{"formula": "SiO₂-ZrO₂-Y₂O₃ glass (36.3 mol% ZrO₂ and 3.6 mol% Y₂O₃, balance SiO₂)", "xc": "ML-r2SCAN with HSE06's shift", "remark": "a learned potential made the glass; this method failed a lab check", "estimated optical band gap (Tauc) [eV]": 5.8}
{"formula": "SrZn2WS4O2", "sg": "P1", "case": "neutral S vacancy, S-rich", "xc": "ML-DFT-r2SCAN", "energy of formation [eV]": 2.8}